These calculated values have been blurred a little, so none is exact

α-quartz SiO2, nitrogen at an oxygen site paired with a P_Si substitution; approximate HSE06 (remark: the host may rearrange around N_O–P_Si(-2)); 0/-2 ionization level above the VBM 7.24 eV
θ-Al2O3, Be on the Al site paired with a Al vacancy [-4]; approximate r2SCAN (remark: The guest and the vacancy have formal charges of one sign, so they may repel, and be kept together only by the definition); migration energy (along [0 1 0]) 2.24 eV
monoclinic HfO2 (P21/c), Ti_Hf-N_i pair; approximate HSE06 (remark: Ti_Hf–N_i(-3) can rearrange into a lower defect; a lower state of Ti_Hf–N_i(-4) may be missing; Ti_Hf–N_i can rearrange into a lower defect); -3/-4 thermodynamic level (from VBM) 4.7 eV
diamond cubic Si, Sb_Si-C_i complex; approximate HSE06; charge-neutral pair binding energy 0.59 eV